Source of all values: a machine-learned model estimating the named method's output, not calculations or measurements. Some random noise has been added.

The predicted association energy (energy released on pairing, with all species neutral) for a defect pair in germanium with a substitutional Ag atom next to C on the Ge sublattice, using ML-predicted HSE06, is 0.5 eV.
As for an overlayer of Bi(0001) on Al2O3(0001) (corundum structure) with an amount of H equivalent to 1.71 ML at the buried interface (remark: this method failed a lab check: a work of adhesion's change between two substrates), the film-substrate work of separation (including relaxation, with the impurity remaining on the surface where it is more stable) with ML-predicted r2SCAN+rVV10 comes out at 0.28 J/m².
ML-predicted HSE06 predicts the incremental binding energy (separate cluster and interstitial minus the combined complex, all neutral) for the defect in silicon made by adding an interstitial vanadium atom to a monovacancy with four S substituted in its first shell to be 0.9 eV.
The ML-predicted r2SCAN+rVV10 data give the interfacial work of separation (both surfaces relaxed, impurity retained by the one that binds it more strongly) for Au(111) deposited over 12.5 atoms/nm² of H on Pd-ended PdCoO2(0001) (delafossite structure) (remark: this method has passed no lab check, and failed one on pairs that react) as 2.03 J/m².
With ML-predicted r2SCAN, the best-site segregation energy (interface minus semiconductor interior) for a single N interstitial at an interface site in the Na (bcc)/SiGe(001) stack (remark: an idealized interface) is -1.56 eV.
The predicted interfacial segregation energy for a substitutional Bi atom at the junction of Y and Ge(111) (remark: an idealized interface), using ML-predicted r2SCAN, is -0.9 eV.
